Estimated by a model fitted to DFT

ML-r2SCAN+rVV10 predicts that Fm-3m CaF2(111) on P3221 CaIr2P2(0001) has an ideal work of separation of 0.57 J/m2.
ML-r2SCAN+rVV10 predicts that hexagonal Os (0001) on top of cubic Ba3SnO (110) has an ideal work of separation of 1.35 J/m2.
ML-r2SCAN+rVV10 predicts that cubic ScRh3 (100) on top of tetragonal ZnAl2Te4 (100) (remark: this method failed a lab check: work of separation) has an ideal work of separation of 2.46 J/m2.
ML-r2SCAN+rVV10 gives monoclinic TaSb2 (001) on top of hexagonal Co (0001) an ideal work of separation of 3.74 J/m2.